ML-hybrid DFT (HSE06) predicts that a (011)-oriented Pr3NbO7 surface in C222_1, orthorhombic (from the bulk band edges) (remark: 4f levels left out) has an ionization potential of 6.86 eV.

ML-hybrid DFT (HSE06) predicts that a (110)-oriented CaBTaO5 surface in C2/c, monoclinic (from the bulk band edges) has an ionization potential of 7.90 eV.

ML-DFT (r2SCAN) predicts that a (101)-oriented C16H10O5 surface in Pc, monoclinic (from the bulk band edges) has an ionization potential of 5.93 eV.

ML-hybrid DFT (HSE06) predicts that the (100) surface of RbH (rubidium hydride) in Fm-3m, cubic (from the bulk band edges) has an ionization potential of 4.17 eV.